Task: estimate the ML-DFT (r2SCAN) result for WZnP (P-31m).
Answer: intrinsic resistivity at 300 K 46.4 μΩ·cm

Q: What does ML-r2SCAN+rVV10 give for Se and S on each other's sites in S10SeV2 (P21212, #18) (charge: 0)?
A: The formation energy of a pair of neighbouring anti-site defects is 0.33 eV.

Q: What does ML-DFT (r2SCAN) give for Bi2CaMn2(0001) surface (P-3m1, #164)?
A: The ionization potential is 4.07 eV.

Task: estimate the ML-DFT (r2SCAN) result for Co3Fe on a-HfO2 (remark: a learned potential made the glass).
Answer: work of separation W_sep without relaxation 2.08 J m-2

Task: estimate the ML-DFT (r2SCAN) result for a neutral missing Ta atom in Fe2Pd8Ta (C2/m, #12) (Ta-rich).
Answer: energy of formation 2.48 eV

Task: estimate the ML-r2SCAN+rVV10 with HSE06 band edges result for P-4m2 AlInAs2(100) [zincblende (110)] on I-4 ZnGa2Se4(001).
Answer: hole barrier from the film into the substrate 0.71 eV

Q: What does ML-r2SCAN+U give for Cr3F18SeZr2(01-12) surface (R-3m, #166) (from the bulk band edges)?
A: The ionization potential is 7.87 eV.

Task: estimate the ML-DFT (r2SCAN) result for C10H16N2O7 (P1, #1) (remark: without LO-TO splitting).
Answer: highest phonon wavenumber at q = 0 (without LO–TO splitting) 3374 cm^-1

Q: What does ML-hybrid DFT (HSE06) give for BGa7N8 (P3m1, #156)?
A: The estimated band gap E_g is 3.34 eV.

Q: What does ML-HSE06 + SOC give for the interface of AlSb with In0.4375Ga0.5625P0.4375Sb0.5625 grown on In0.75Al0.25As(110) (remark: this method failed a lab check)?
A: The hole barrier from the first layer into the second layer is 0.02 eV.

Task: estimate the ML-r2SCAN+rVV10 result for Cs2Cu3O4 (P4/mmm).
Answer: electron band mass 2.9 m0

Task: estimate the ML-DFT (r2SCAN) result for Cu3Sn5Sr2(211) surface (Ibam, #72).
Answer: work function φ 3.82 eV

Task: estimate the ML-r2SCAN+rVV10 result for bilayer MnGa2S4 (remark: this method failed a lab check).
Answer: work of separation 0.298 J m-2

Q: What does ML-r2SCAN+rVV10 with HSE06 band edges give for P213 RhSi(110) on Pmc21 AlInN2(010) [wurtzite (10-10)] (remark: this method failed a lab check)?
A: The Schottky barrier to the conduction band is 0.49 eV.

Task: estimate the ML-r2SCAN+rVV10 result for Br5In2Ir3Pr5 (R32, #155).
Answer: bulk elastic modulus 40.7 GPa

Q: What does ML-r2SCAN+U+rVV10 give for Cl6Rb2V (P21/m, #11)?
A: The ΔH_f is -1.77 eV atom⁻¹.

Task: estimate the ML-r2SCAN+U result for Cr3O16PSi4V (Pm, #6).
Answer: estimated band gap E_g 1.39 eV

Task: estimate the ML-r2SCAN+rVV10 with HSE06 band edges result for the Fm-3m CaSe(100)/P21/c As2S3(010) heterojunction.
Answer: hole barrier from the film into the substrate 1.11 eV

Task: estimate the ML-r2SCAN with hybrid band edges result for a-AlO0.6N0.6 on top of InP (remark: a learned potential made the glass; this method failed a lab check).
Answer: electron injection barrier 2.14 eV

Task: estimate the ML-DFT (r2SCAN) result for amorphous cobalt-tantalum (75 at.% Co and 25 at.% Ta) (remark: a learned potential made the glass; the modulus is about 15% above a fully relaxed glass's).
Answer: elastic modulus 171 GPa

Task: estimate the ML-DFT (r2SCAN) result for V2Fe21B6 (Fm-3m).
Answer: plasma frequency ω_p 2.80 eV

Task: estimate the ML-DFT (r2SCAN) result for AsBaCuO4 (P-1, #2).
Answer: clamped-ion permittivity ε_∞ computed with the r2SCAN functional 3.39

Task: estimate the ML-DFT (r2SCAN) result for CoMgSi (Pnma, #62).
Answer: plasma frequency ω_p 3.53 eV

Task: estimate the ML-r2SCAN+rVV10 result for LiAlSe2 (I-42d).
Answer: isotopically pure average lattice thermal conductivity at room temperature (r2SCAN, BTE) 12.6 W/(m·K)